Surrogate-model predictions

{"compound": "alpha-Al2O3", "space_group": "R-3c, rhombohedral", "system": "defect pair of a Sn dopant on an Al site and a K interstitial", "method": "surrogate hybrid DFT (HSE06)", "remark": "shallow levels aren't counted", "transition level above valence band (+2/0) [eV]": 5.24}